Surrogate-model predictions

With ML-estimated HSE06, we obtain for O on the Se site complexed with Mg on the W site in 2H-tungsten diselenide (space group P6_3/mmc) a binding energy of the complex for EF at midgap (energy released on pairing) of 0.71 eV.